Formula; Space group; Functional; Vibrational Helmholtz free energy at 200 K [meV atom⁻¹]
HfCrO4; C2/m; ML-r2SCAN+U; 61.8